Surrogate-model predictions

Compound & Space group & System & Theory & Pair binding energy (positive means attraction) for C$_{O}^{+2}$ + O$_{i}^{0}$ → (C$_{O}$-O$_{i}$)$^{+2}$ [eV] \\
\hline
quartz (silicon dioxide) & P3$_2$21, no. 154 & carbon–oxygen complex (C$_{O}$–O$_{i}$) & surrogate hybrid DFT (HSE06) & 5.16 \\